crystalline Pd3Ir/a-ZrO2, interfacial oxygen 2 nm⁻² by ML-r2SCAN meta-GGA (remark: a learned potential made the glass) → unrelaxed work of adhesion 1.87 J m⁻²
crystalline Nb3Rh/a-HfSiO4, interfacial oxygen 4.5 nm⁻² by ML-r2SCAN meta-GGA (remark: a learned potential made the glass) → unrelaxed work of adhesion 1.99 J m⁻²
W3Cr/a-SiO2 by ML-r2SCAN meta-GGA (remark: a learned potential made the glass) → unrelaxed work of adhesion 1.91 J m⁻²
Bi3Ir/a-HfSiO4 by ML-r2SCAN meta-GGA (remark: a learned potential made the glass) → unrelaxed work of adhesion 0.14 J m⁻²
Al3Ti/a-Al2O3, interfacial oxygen 4.5 nm⁻² by ML-r2SCAN meta-GGA (remark: a learned potential made the glass) → unrelaxed work of adhesion 2.18 J m⁻²
AuV on amorphous Al2O3 by ML-r2SCAN meta-GGA (remark: a learned potential made the glass) → unrelaxed work of adhesion 1.10 J m⁻²
largely disordered AlHf/a-ZrO2, interfacial oxygen 2 nm⁻² by ML-r2SCAN meta-GGA (remark: a learned potential made the glass) → unrelaxed work of adhesion 3.76 J m⁻²
crystalline Ta3Ru/a-Al2O3, interfacial oxygen 2 nm⁻² by ML-r2SCAN meta-GGA (remark: a learned potential made the glass) → unrelaxed work of adhesion 2.70 J m⁻²
crystalline PdRe/a-ZrO2, interfacial oxygen 4.5 nm⁻² by ML-r2SCAN meta-GGA (remark: a learned potential made the glass) → unrelaxed work of adhesion 2.49 J m⁻²
crystalline HfNb on amorphous Al2O3 with 2 O/nm² between them by ML-r2SCAN meta-GGA (remark: a learned potential made the glass) → unrelaxed work of adhesion 3.08 J m⁻²
Sn3Pt/a-Al2O3 by ML-r2SCAN meta-GGA (remark: a learned potential made the glass) → unrelaxed work of adhesion 0.41 J m⁻²
Mo3Ca/a-Al2O3, interfacial oxygen 4.5 nm⁻² by ML-r2SCAN meta-GGA (remark: a learned potential made the glass) → unrelaxed work of adhesion 2.39 J m⁻²
Zn3Mn/a-Al2O3 by ML-r2SCAN meta-GGA (remark: a learned potential made the glass) → unrelaxed work of adhesion 0.72 J m⁻²
Mo3Y/a-Al2O3 by ML-r2SCAN meta-GGA (remark: a learned potential made the glass) → unrelaxed work of adhesion 2.86 J m⁻²
Zr3Lu/a-SiO2 by ML-r2SCAN meta-GGA (remark: a learned potential made the glass) → unrelaxed work of adhesion 3.14 J m⁻²
crystalline TaV/a-HfO2 by ML-r2SCAN meta-GGA (remark: a learned potential made the glass) → unrelaxed work of adhesion 3.63 J m⁻²
Lu3Y/a-ZrO2 by ML-r2SCAN meta-GGA (remark: a learned potential made the glass) → unrelaxed work of adhesion 5.02 J m⁻²
TaHf/a-SiO2 by ML-r2SCAN meta-GGA (remark: a learned potential made the glass) → unrelaxed work of adhesion 3.11 J m⁻²
crystalline RuYN2/a-Al2O3 by ML-r2SCAN meta-GGA (remark: a learned potential made the glass) → unrelaxed work of adhesion 2.04 J m⁻²
HfNi on amorphous Al2O3 with 4.5 O/nm² between them by ML-r2SCAN meta-GGA (remark: a learned potential made the glass) → unrelaxed work of adhesion 3.33 J m⁻²
NiPt/a-HfO2, interfacial oxygen 4.5 nm⁻² by ML-r2SCAN meta-GGA (remark: a learned potential made the glass) → unrelaxed work of adhesion 2.32 J m⁻²
Pt3Y on amorphous HfO2 by ML-r2SCAN meta-GGA (remark: a learned potential made the glass) → unrelaxed work of adhesion 2.53 J m⁻²
crystalline TaCaC2/a-ZrO2, interfacial oxygen 4.5 nm⁻² by ML-r2SCAN meta-GGA (remark: a learned potential made the glass) → unrelaxed work of adhesion 3.51 J m⁻²
OsPt/a-HfO2 by ML-r2SCAN meta-GGA (remark: a learned potential made the glass) → unrelaxed work of adhesion 1.75 J m⁻²